Machine-learning estimates (not simulated directly).

## HfS₈Sc₄ (F4̄3m)
ML-r2SCAN meta-GGA results
average phonon frequency ⟨ω⟩: 220 cm-1

## Cr₂IrO₁₂OsSr₂ (P1)
ML-r2SCAN meta-GGA results
average phonon frequency ⟨ω⟩: 370 cm-1

## Ca2OSe (R3m)
ML-r2SCAN meta-GGA results
average phonon frequency ⟨ω⟩: 213 cm-1

## Cu₂N₃S₄Si₆Te (P1̄)
ML-r2SCAN+rVV10 results
average phonon frequency ⟨ω⟩: 365 cm-1